Estimates from a network trained on simulations for real and hypothetical materials:

We ran ML-r²SCAN on YCs3Zn8 (P3m1) and found that its elastic modulus c12 is 19 GPa.
We ran ML-r²SCAN on CaAuMgAl (P-4m2) and found that its average interband ε₂ between 800 and 2500 nm is 36.6.
We ran ML-r²SCAN on DyCd3 (Cmcm) and found that its elastic modulus c12 is 45 GPa.
When ordered Ti7V8NiSe10.5S1.5 (C2/m) is calculated with ML-r²SCAN, the mean sound velocity vm is 3.62 km s⁻¹.